In place of calculations or measurements, all entries below give a machine-learned model's estimate of what the named method would yield. Some random noise has been added.

The defect binding energy (pair and separate parts all uncharged, positive means bound) obtained with ML-HSE06 for the S-on-Ge substitution next to a single Pt interstitial in SiGe, ordered as zinc blende (the real alloy is random) is about 1.5 eV.
The entry for the first-neighbour pair formed by the O vacancy and one Nb atom in place of a host Ti atom in anatase TiO2 (remark: all defects neutral) records the ML-HSE06 binding energy as -0.4 eV.
Based on ML-r2SCAN+rVV10, the work of separation for the Cr(110)-on-TiB(101) (FeB structure) interface carrying H at an areal density of 11.5 nm^-2 (remark: this method has passed no lab check, and failed one on pairs that react) is estimated at about 2.36 J/m².
Here the binding energy (drop in energy from two distant neutral defects to one neutral pair) for the nearest-neighbour configuration of the Zr_i defect and a single vacancy in germanium is given by ML-HSE06 as about 2.7 eV.
What does ML-HSE06 give for the defect-pair binding energy (all species neutral, positive for attraction) of the nearest-neighbour pair of a single P atom replacing S and Sc at an interstitial site in zinc-blende ZnS? about 4.13 eV.
